compound; functional; Schottky barrier height for electrons [eV]
Sb(0001) on MgCO3(10−14) (calcite structure); ML-r²SCAN+rVV10 with HSE06 band edges; 2.97
Zn (0001) on top of rock salt-structured NaCl (110); ML-r²SCAN+rVV10 with HSE06 band edges; 2.83
Cu₃Au (111) on top of zircon-structured ZrSiO₄ (100); ML-r²SCAN+rVV10 with HSE06 band edges; 2.11
RuAl (110) on top of Sr-terminated orthorhombic perovskite-structured SrHfO₃ (101); ML-r²SCAN+rVV10 with HSE06 band edges; 2.39